Please note that all values here are machine-learned estimates of the indicated method's results, not actual calculations or measurements. Some random noise has been added.

For a cadmium–iron defect pair (Cd_{Ge}–Fe_{i}) in zinc blende Si0.5Ge0.5 (an ordered alloy), we find the ML-HSE06 binding energy Eb (neutral pair from neutral constituents, positive means attraction) to be 1.8 eV.
Estimated work of separation (relaxed, with the impurity staying on whichever surface gives the lower energy) for an overlayer of Sb(0001) on B-terminated aluminium diboride-structured ZrB2(0001) with 6.7e14 Mg atoms per square centimetre at the buried interface (remark: this method has passed no lab check, and failed one on pairs that react) (ML-r²SCAN+rVV10): 1.70 J/m^2.
Property: complex binding energy (neutral pair from neutral constituents, positive if bound); system: a pair made of the S interstitial and the Mn interstitial in Si; ML-HSE06 value: 1.0 eV.
When a single Ga atom replacing Si at the interface of SiGe(110) with an overlayer of Ru (hcp) (remark: an idealized interface) is treated with ML-r2SCAN, the minimum segregation energy (interface minus semiconductor interior, at the most favourable site) is -0.35 eV.
For the binding energy (positive if they attract) (between neutral defects) for the (F_As–Li_In) defect complex in CuAu-I ordered In0.5Ga0.5As (alloy in an ordered configuration), the ML-HSE06 value is 1.65 eV.
The ML-r2SCAN result for the best-site segregation energy of an interstitial C atom sitting between the Mo (bcc) film and the Si(110) surface (remark: an idealized interface) is about -2.6 eV.
For reference, the ML-HSE06 binding energy (neutral defects, isolated defects minus complex) for Pd at an interstitial site next to an O-site vacancy in bromellite (beryllium oxide) is about 6.19 eV.
With exchange and correlation described by ML-HSE06, the total binding energy (fully separated minus clustered, neutral charge states throughout) for the vacancy-dopant cluster Sn3PV in Ge is about 2.9 eV.
